Approximate values: calculated results with some random noise added.

In approximate r2SCAN+rVV10 with HSE06 band edges, the conduction band step from the substrate to the film associated with P21/c La2SiO5(100) on Pm-3m CsBr(110) is 0.69 eV.
System: monolayer GeSe on Ti2CCl2; functional: approximate r2SCAN+rVV10; unrelaxed work of separation W$_{sep}$: 0.34 J/m^2.
In this work, the valence band step from the top layer to the bottom layer for a bilayer with BiOBr on top of GeS (remark: this method failed a lab check: barrier for holes) at the approximate r2SCAN+rVV10 with HSE06 band edges level is 2.6 eV.
Applied to the B_Ge substitutional defect with 3 Ti, 1 Ge and 2 Si nearest neighbors at site 3 in plane 1 of Si$_{0.5}$Ge$_{0.5}$/a-Ti$_{0.62}$(Si,Ge)0.38 interface sample 3, approximate r2SCAN (VASP, relaxed) gives the segregation energy with respect to a bulk site as about 0.0 eV.
The entry for C_Ge or C_Si at the Si$_{0.5}$Ge$_{0.5}$/Si(001) interface (1.69×10¹⁴ per cm²) (remark: the alloy is an ordered stand-in) records the approximate r²SCAN site energy inside Si$_{0.5}$Ge$_{0.5}$ with respect to that inside Si as about 0.2 eV.
Within approximate r2SCAN+rVV10 with HSE06 band edges, the valence band step from the top layer to the bottom layer for a bilayer with Mo$_{x}$W$_{1-x}$S$_{2}$ (x = 0.75) on top of WSe$_{2}$ (remark: this method failed a lab check: barrier for holes) comes to 0.63 eV.
In this work, the segregation energy with respect to a bulk site for an amorphous Ti$_{0.50}$Si$_{0.50}$ contact on Si (sample 8) with P in place of the Si atom at site 13 in the film (adjacent to 6 Ti and 1 Si) at the approximate HSE06 + spin-orbit coupling level is about -1.6 eV.
The conduction band step from the bottom layer to the top layer that approximate r2SCAN+rVV10 with HSE06 band edges assigns to a bilayer with GaSe on top of BiITe is about 1.26 eV.
In approximate r2SCAN+rVV10 with HSE06 band edges, the valence band step from the top layer to the bottom layer associated with a bilayer with Bi$_{2}$Te$_{2}$Se on top of antimonene (remark: unreliable, as it has next to no gap; this method failed a lab check: barrier for holes) is about 1.26 eV.
The unrelaxed work of separation W$_{sep}$ for PtTe$_{2}$ monolayer contacted by ZrC(100), according to approximate r2SCAN+rVV10, is 0.47 J/m^2.
Based on approximate HSE06, the complex binding energy for neutral defects (> 0 is attractive) for a $\mathrm{Se_{S}}$-$\mathrm{H_{i}}$ pair in 2H-molybdenum disulfide (P6$_{3}$/mmc) is estimated at 0.5 eV.
For a $\mathrm{Sn_{Si}}$-$\mathrm{Co_{i}}$ pair in silicon-I, the complex binding energy for neutral defects (> 0 is attractive) at the approximate HSE06 level of theory is about -0.1 eV.
The dopant energy at the interface relative to that in bulk In$_{0.5}$Ga$_{0.5}$P obtained with approximate r²SCAN for beryllium incorporated on aluminum, gallium or indium sites at the interface between In$_{0.5}$Al$_{0.5}$P and the In$_{0.5}$Ga$_{0.5}$P(001) substrate (1.55×10¹⁴ per cm²) is 0.01 eV.
For Be on Ga's site next to Zn on Ga's site in β-Ga2O3 (C2/m), approximate HSE06 gives the complex binding energy for neutral defects (> 0 is attractive) as 0.06 eV.
When the β-Al$_{x}$In$_{1-x}$GaO$_{3}$ (x = 0.75)–β-Ga$_{2}$O$_{3}$ heterointerface, (001) orientation, at the in-plane lattice constant of β-Ga$_{2}$O$_{3}$ is treated with approximate dielectric-dependent hybrid + spin-orbit coupling, the conduction band step from the first layer to the second layer is -0.5 eV.
The approximate dielectric-dependent hybrid + spin-orbit coupling result for the conduction band step from the first layer to the second layer of BaTiO3/PbTiO3 on SrTiO3(001) (remark: this method failed a lab check: barrier for electrons) is 0.2 eV.
Result for Te$_{2}$O$_{5}$(100) (P2$_{1}$)/BN(0001) (P6$_{3}$/mmc), approximate r2SCAN+rVV10 with HSE06 band edges level, valence band step from the substrate to the film: -2.44 eV.
